Estimates, from a fitted model

For each compound: ML-estimated band gap [electron volts]; ML-estimated thermal conductivity [W/(m K)]
InLiSb4, 0.54, 1.63
NaSmPdS3, 1.5, 1.48
In0.31Ga0.8As0.2P0.69, 1.8, 4.52
Ta4Fe2Pb3O16, 2.5, 1.62
HoFe0.2Cr0.8O3, 2.4, 3.21
Sn2Sb0.2Au0.8S2I3 (Cmcm, #63), 1.6, 0.471
HNSr2 (R-3m, #166), 1.9, 2.75
Ga1.9Al0.1O3, 5.1, 8.0
PI0.3Br2.7O, 3.3, 0.70
Pnma NaSc1.69Sb0.31O4, 4.8, 3.11
Ag3As0.01Sb0.99S3 (R3c, #161), 1.9, 0.315
P63/mcm Ca4.9Sr0.1Sb3, 1.0, 1.29
GaLu25S39, 3.1, 2.77
BN0.9As0.1, 4.3, 60
HgZrSe3, 1.1, 0.88
Cs2NaVI0.06Cl5.94, 2.6, 0.81
CdSn0.25Ge0.75As2, 0.47, 3.29
Ga2GeNa2Se6 (Fdd2, #43), 2.6, 0.92
Ba2NaS5Tl3, 1.9, 0.57
SrHgGe0.96Si0.04S4, 3.0, 0.73
Lu2Mo2O7, 0.34, 3.45
O8SrV2W, 1.8, 1.76
CaIn2S0.32Se3.68, 2.2, 0.92
As2.92P0.08Pb2Mo5O18, 2.2, 1.87